Estimated by a model fitted to DFT

Ti(0001) in contact with rock salt-type TiC(001) was studied in ML-estimated r²SCAN+rVV10 (remark: this method has passed no lab check, and failed one on pairs that react), where its work of separation equals 3.93 J/m². hexagonal HfB2(0001) with a body-centered cubic Ta(110) overlayer was studied in ML-estimated r²SCAN+rVV10, where its work of separation equals 7.12 J/m². Within ML-estimated r²SCAN+rVV10, monoclinic ZrSe3(001) with an orthorhombic PdS2(001) overlayer is found to have a work of separation of 0.31 J/m². P63/mmc Be(0001) on Fm-3m Pt(111) was studied in ML-estimated r²SCAN+rVV10, where its work of separation equals 5.04 J/m².